Cu1 F6 K2 Pd1 (space group P-1)
functional: ML-r2SCAN+U
hole effective mass: 3.09 mₑ